Machine-learning estimates for known or invented materials (not simulated directly)

crystal  space group  method  resistivity–mean free path product along the worst axis [×10⁻¹⁶ Ω m²]
BiGaRuBa  P4/nmm  ML-r²SCAN  190